Within ML-r2SCAN+U, Fe2Mo3S8 (space group P63mc) is found to have a highest magnetic moment on any atom of 3.49 μB.
Within ML-r2SCAN shifted to the HSE06 gap, BeNbO4 (space group P21/c) is found to have a refractive-index anisotropy at 589 nm of 0.212.